Surrogate-model predictions

When a Ca dopant on a Hf site neighboring a Be interstitial in monoclinic hafnia (P2₁/c) is calculated with surrogate HSE06, the association energy (Fermi level at the host's own trapped hole's level, energy released on pairing) is 0.34 eV.
When a Ge dopant on a Si site neighboring a Sb dopant on a Si site in 4H-silicon carbide is calculated with ML-predicted HSE06, the association energy (Fermi energy at the valence band edge, energy released on pairing) is -0.07 eV.
When an In dopant on a Zr site neighboring a Zn dopant on a Hf site in HZO (HfZrO₄) (Pc) (ordered mixed crystal) is calculated with surrogate HSE06 (remark: shallow levels aren't counted), the transition level ε(+1/0) measured from the VBM is 0.57 eV.
When substitutional Pd neighboring the vacancy in diamond cubic silicon (Fd-3m) is calculated with ML-HSE06, the association energy (neutral defects, energy released on pairing) is 2.36 eV.
We ran surrogate r2SCAN on C interstitial migration in zinc-blende ZnSe (F-43m) (q = 0) and found that its migration barrier is 0.97 eV.
When a Ge dopant on an Al site neighboring a W dopant on an Al site in α-aluminum oxide is calculated with surrogate HSE06 (remark: shallow levels aren't counted), the transition level ε(+4/+3) measured from the VBM is 1.87 eV.
We ran surrogate r2SCAN on diffusion of Si-site W via Si vacancies in C54 titanium disilicide (Fddd) and found that its migration barrier is 1.71 eV.
We ran ML-estimated HSE06 on a C dopant on a Zr site neighboring a La dopant on a Zr site in m-zirconium dioxide and found that its association energy ((C_Zr-La_Zr)⁻⁵ formed from C_Zr⁻⁴ + La_Zr⁻¹, energy released on pairing) is 0.02 eV.
When an As dopant on a Si site neighboring a Fe dopant on a Si site in low quartz (silica) is calculated with surrogate HSE06, the association energy ((As_Si-Fe_Si)⁻² formed from As_Si⁻¹ + Fe_Si⁻¹, energy released on pairing) is -0.56 eV.
We ran surrogate HSE06 on a La dopant on a Sr site neighboring a N interstitial in antiferrodistortive STO (remark: shallow levels aren't counted) and found that its transition level ε(+3/+2) measured from the VBM is 1.38 eV.
When an Ag dopant on an Al site neighboring a Si dopant on an Al site in wurtzite aluminum nitride is calculated with surrogate HSE06, the association energy (Fermi energy at the conduction band edge, energy released on pairing) is 1.09 eV.
We ran ML-predicted HSE06 on an Y dopant on a Ga site neighboring an O vacancy defect in beta-gallium(III) oxide (C2/m) and found that its association energy (neutral defects, energy released on pairing) is -0.02 eV.
When diffusion of N-site Br via N vacancies in wurtzite gallium nitride (P6₃mc) (q = -1) is calculated with ML-r2SCAN, the migration barrier is 4.35 eV.
When a Ga dopant on a N site neighboring a P dopant on a Si site in beta-silicon nitride (P6₃/m) is calculated with ML-estimated HSE06, the association energy (neutral defects, energy released on pairing) is 2.94 eV.
When Al on Zn's site next to Na on Zn's site in InGaZnO4 (P2/m) (an ordered alloy) is calculated with ML-estimated HSE06, the association energy ((Al_Zn-Na_Zn)⁰ formed from Al_Zn⁺¹ + Na_Zn⁻¹, energy released on pairing) is 0.46 eV.
When a Ta dopant on a Zn site neighboring a Fe interstitial in zincite (zinc oxide) is calculated with ML-predicted HSE06 (remark: shallow levels aren't counted), the transition level ε(+4/+3) measured from the VBM is 0.84 eV.
We ran ML-predicted HSE06 on a Fe dopant on a Ga site neighboring a Se dopant on an As site in zinc-blende gallium arsenide (F-43m) and found that its association energy (Fermi energy at the valence band edge, energy released on pairing) is 0.19 eV.
We ran ML-HSE06 on diffusion of O-site Te via O vacancies in bixbyite scandia (Ia-3) (q = +2) and found that its migration barrier is 2.54 eV.
When a Ge dopant on a Hf site neighboring a H interstitial in hafnon (hafnium silicate) is calculated with ML-estimated HSE06, the association energy ((Ge_Hf-Hᵢ)⁻³ formed from Ge_Hf⁻² + Hᵢ⁻¹, energy released on pairing) is -0.23 eV.
We ran ML-predicted HSE06 on Ta interstitial migration in rhombohedral LAO (R-3c) (q = 0) and found that its migration barrier is 1.57 eV.
We ran ML-estimated HSE06 on a B dopant on a Be site neighboring a Mg dopant on a Be site in bromellite (beryllium oxide) (remark: shallow levels aren't counted) and found that its transition level ε(+1/-1) measured down from the CBM is 2.45 eV.
We ran estimated r2SCAN on Ni migration by the interstitial mechanism in TiO2 (P42/mnm) (rutile, charge 0) and found that its migration barrier is 0.51 eV.
We ran estimated HSE06 on O interstitial migration in diamond-cubic germanium (Fd-3m) (q = -2) and found that its migration barrier is 1.43 eV.
We ran surrogate r2SCAN on Au migration by the vacancy mechanism in Ir (Fm-3m) (fcc, on Ir's site, paired with a vacancy of Ir) and found that its migration barrier is 2.48 eV.